Estimates for ideal, clean interfaces

ML-estimated r²SCAN+rVV10 run on R3̄m SrUO₄(011̄2)/P1̄ Bi₄O₇(010) junction finished: interface separation energy = 0.6 J m-2
ML-estimated r²SCAN+rVV10 run on P21/m ZrTe3(001) on Fd-3m LaRh2(100) finished: interface separation energy = 1.8 J m-2
ML-estimated r²SCAN+rVV10 run on P21/c MoO2(100) on Ibam SiSe2(100) (remark: this method failed a lab check: work of separation) finished: interface separation energy = 0.4 J m-2
ML-estimated r²SCAN+rVV10 run on R-3m Ti5Al2C3(0001) on Pm-3m NdCd(100) finished: interface separation energy = 2.9 J m-2
ML-estimated r²SCAN+rVV10 run on Pnnm CuSe2(010) on Ima2 Ca2Al2O5(010) (remark: this method failed a lab check: work of separation) finished: interface separation energy = 0.8 J m-2
ML-estimated r²SCAN+rVV10 run on P4/mmm CuAu(001)/Fd3̄m Pd₁₃Te₃(100) junction finished: interface separation energy = 3.4 J m-2
ML-estimated r²SCAN+rVV10 run on Zr(0001)/Ti-terminated Ti₂SnC(0001) interface (remark: this method has passed no lab check, and failed one on pairs that react) finished: work of interfacial separation per unit area = 3.9 J m-2
ML-estimated r²SCAN+rVV10 run on Fe(110)/NbSi₂(112̄1) interface (remark: this method has passed no lab check, and failed one on pairs that react) finished: work of interfacial separation per unit area = 4.1 J m-2